monolayer InSe on PdBi2 was studied in ML-r2SCAN+rVV10, where its unrelaxed work of separation W_sep equals 0.33 J/m^2.
Within ML-r2SCAN+rVV10, ML HfSe₂ on a TiC(100) electrode is found to have an unrelaxed work of separation W_sep of 0.48 J/m^2.
ML GeS on an IrTe₂ electrode was studied in ML-r2SCAN+rVV10, where its unrelaxed work of separation W_sep equals 0.34 J/m^2.
monolayer PbI2 on PtTe2 was studied in ML-r2SCAN+rVV10, where its unrelaxed work of separation W_sep equals 0.19 J/m^2.
ML TiS₃ on a Ti₂CCl₂ electrode was studied in ML-r2SCAN+rVV10, where its unrelaxed work of separation W_sep equals 0.28 J/m^2.
ML h-BN on a Sb(0001) electrode was studied in ML-r2SCAN+rVV10, where its unrelaxed work of separation W_sep equals 0.23 J/m^2.
ML WSSe (S side down) on a ZrSiS electrode was studied in ML-r2SCAN+rVV10, where its unrelaxed work of separation W_sep equals 0.30 J/m^2.
ML SnS on a 1T-TaS₂ electrode was studied in ML-r2SCAN+rVV10, where its unrelaxed work of separation W_sep equals 0.38 J/m^2.
Within ML-r2SCAN+rVV10, ML Bi₂Se₃ on a Rh(100) electrode is found to have an unrelaxed work of separation W_sep of 3.67 J/m^2.
ML InSe on a HfN(100) electrode was studied in ML-r2SCAN+rVV10, where its unrelaxed work of separation W_sep equals 2.21 J/m^2.
Within ML-r2SCAN+rVV10, ML MoS₂ on a Ni(100) electrode is found to have an unrelaxed work of separation W_sep of 1.78 J/m^2.
Within ML-r2SCAN+rVV10, ML MoSSe (Se side down) on a Td-MoTe₂ electrode is found to have an unrelaxed work of separation W_sep of 0.27 J/m^2.